# ML estimates for real and hypothetical materials

As1 Rh5 S4 (Immm, No. 71) by ML-PBEsol => phonon-limited resistivity at 300 K 29.3 μΩ cm